Estimated by a model fitted to DFT

| Crystal | Theory | Remark | W_sep [J/m²] |
|---|---|---|---|
| P63/mmc LiO(0001) on C2/c BiVO4(110) | ML-predicted r²SCAN+rVV10 | - | 0.84 |
| loellingite iron diarsenide (010)/rhombohedral indium fluoride (01-12) interface | ML-predicted r²SCAN+rVV10 | - | 0.98 |
| Fd-3m LaPt2(111) on P63mc MoN(11-20) | ML-predicted r²SCAN+rVV10 | - | 3.51 |
| Im-3m Fe(111) on P-31m CaSb2O6(10-11) | ML-predicted r²SCAN+rVV10 | this method failed a lab check: work of separation | 2.02 |